formula & space group & system & functional & remark & result \\
\hline
Cd5TeS4 & I-4m2 & Na dopant on a Cd site (NaCd), in the growth that favours it most & ML-r²SCAN+rVV10 with HSE06 band edges & further charges may be stable & formation energy with Fermi level in mid gap 0.58 eV \\
GaN–a-Dy2Si2O7 interface & - & - & ML-r²SCAN with hybrid band edges & a learned potential made the glass; this method failed a lab check; 4f levels left out & electron barrier 2.78 eV \\
LaRh3/AlN(0001) contact & - & - & ML-r²SCAN with HSE06 band edges & this method failed a lab check & electron barrier 2.85 eV \\
Ba3Si2Te6(01-12) surface & R-3c & - & ML-r2SCAN & - & surface energy 0.27 J/m² \\
non-crystalline Ta16.2Zr14.4O69.4 & - & - & ML-r2SCAN & a learned potential made the glass & static dielectric constant 21.0 \\
NiF2(110)/CuInS2(110) interface & - & - & ML-r²SCAN+rVV10 with HSE06 band edges & - & valence offset (film less substrate) -2.85 eV \\
HfTi2Nb4 & Cmcm & - & ML-r2SCAN & - & formation energy 0.05 eV per atom \\
La2AlHfO5N & Cmc21 & (100) surface & ML-r2SCAN & - & ionization potential 4.80 eV \\
single-layer arsenene on a Mg(10-10) electrode & - & - & ML-r²SCAN+rVV10 & - & unrelaxed work of separation 0.53 J/m² \\
rock salt-structured LiF(110) with a Sn(100) overlayer & - & - & ML-r²SCAN+rVV10 & this method failed a lab check & work of separation 0.34 J/m² \\
Ca2V6Mo3N4 & Cmcm & - & ML-r2SCAN & - & shear modulus 84 GPa \\
TaNi3(100) on TiO2(112) [I41/amd] & - & - & ML-r²SCAN+rVV10 with HSE06 band edges & this method failed a lab check & electron barrier 0.25 eV \\